Q: What does an ML model of a learned potential give for amorphous Al₁₇.₃Mg₁₄.₉Ta₆Si₂O₅₉.₈?
A: The mass density (ρ) is 4.04 g/cm3.

Task: estimate the ML model of a learned potential result for amorphous Si₂₆.₉Sr₁₀Ti₁.₅O₅₁.₁N₁₀.₅.
Answer: mass density (ρ) 3.06 g/cm3

Q: What does an ML model of a learned potential give for amorphous germanium-silicon-tellurium (23 at.% Ge, 18 at.% Si and 59 at.% Te)?
A: The mass density (ρ) is 4.73 g/cm3.

Q: What does an ML model of a learned potential give for amorphous Mg61Si39 oxynitride with 39% N?
A: The mass density (ρ) is 2.85 g/cm3.

Q: What does an ML model of a learned potential give for amorphous Si₂₃.₅₁Ta₇.₇₃Al₀.₉₇O₆₇.₇₉?
A: The mass density (ρ) is 3.34 g/cm3.

Q: What does an ML model of a learned potential give for amorphous Ge90Mg10 oxide?
A: The mass density (ρ) is 3.22 g/cm3.

Q: What does an ML model of a learned potential give for amorphous Sb₂S₃?
A: The mass density (ρ) is 4.02 g/cm3.

Q: What does an ML model of a learned potential give for amorphous Mg42Ta22Si19Ti17 oxide?
A: The mass density (ρ) is 4.47 g/cm3.

Q: What does an ML model of a learned potential give for amorphous Ge21Si22Te57?
A: The mass density (ρ) is 4.63 g/cm3.

Q: What does an ML model of a learned potential give for amorphous germanium-silicon-arsenic-selenium (11 at.% Ge, 11 at.% Si, 12 at.% As and 66 at.% Se)?
A: The mass density (ρ) is 3.69 g/cm3.

Task: estimate the ML model of a learned potential result for amorphous Al52Si26La22 oxide.
Answer: mass density (ρ) 3.63 g/cm3

Q: What does an ML model of a learned potential give for amorphous gallium-germanium-antimony-tellurium-selenium (26 at.% Ga, 8 at.% Ge, 13 at.% Sb, 43 at.% Te and 10 at.% Se)?
A: The mass density (ρ) is 5.27 g/cm3.

Task: estimate the ML model of a learned potential result for amorphous Si₃₃.₅Ti₂.₅O₄₈N₁₆.
Answer: mass density (ρ) 2.52 g/cm3

Q: What does an ML model of a learned potential give for amorphous Si44Al38La18 oxide?
A: The mass density (ρ) is 3.28 g/cm3.

Task: estimate the ML model of a learned potential result for amorphous arsenic-antimony-sulfur (14 at.% As, 15 at.% Sb and 71 at.% S).
Answer: mass density (ρ) 3.16 g/cm3

Task: estimate the ML model of a learned potential result for amorphous As25Si7Te44Se24.
Answer: mass density (ρ) 4.79 g/cm3